Values estimated by a neural network for materials that may not exist:

ML-r²SCAN run on TaTiMo (space group Ama2, no. 40) finished: Im ε_inter at ħω = 5 eV = 13.9
ML-r²SCAN run on RhAg₃Cu₄ (space group P4/mmm, no. 123) finished: Im ε_inter at ħω = 5 eV = 4.81
ML-r²SCAN run on SnPt₄Ga₂ (space group P4₂/mnm, no. 136) finished: Im ε_inter at ħω = 5 eV = 7.60
ML-r²SCAN run on HoNi₂Al (space group P6₃/mmc, no. 194) finished: Im ε_inter at ħω = 5 eV = 6.05
ML-r²SCAN run on ScLuIrGa (space group F-43m, no. 216) finished: Im ε_inter at ħω = 5 eV = 12.5
ML-r²SCAN run on Ba₂Mg₆InP (space group R-3m, no. 166) finished: Im ε_inter at ħω = 5 eV = 2.90
ML-r2SCAN+rVV10 run on Y₆SnGe₂S₃ (space group C2/m, no. 12) finished: Im ε_inter at ħω = 5 eV = 6.95
ML-r²SCAN run on Mg₃Co₂Cu₃Mo₂ (space group Pm, no. 6) finished: Im ε_inter at ħω = 5 eV = 6.74
ML-r²SCAN run on Ba₆Hf₇BPd₃N₆ (space group P4/mmm, no. 123) finished: Im ε_inter at ħω = 5 eV = 5.58
ML-r2SCAN+rVV10 run on Mo₅Si₃ (space group I4/mcm, no. 140) finished: Im ε_inter at ħω = 5 eV = 12.0
ML-r²SCAN run on La₂Rh₂Pt₄Si (space group I4/mmm, no. 139) finished: Im ε_inter at ħω = 5 eV = 9.2
ML-r²SCAN run on Hf₃PdGa (space group Cmcm, no. 63) finished: Im ε_inter at ħω = 5 eV = 9.5
ML-r²SCAN run on Sr₂MgIn₃Al₄ (space group P-4m2, no. 115) finished: Im ε_inter at ħω = 5 eV = 3.73
ML-r²SCAN run on Sc₅SeAs₅ (space group C2/m, no. 12) finished: Im ε_inter at ħω = 5 eV = 8.7
ML-r²SCAN run on HfAlSn₂Sb₂ (space group P4mm, no. 99) finished: Im ε_inter at ħω = 5 eV = 9.5
ML-r²SCAN run on Cr₂Pd₂Pt (space group I4/mmm, no. 139) finished: Im ε_inter at ħω = 5 eV = 6.53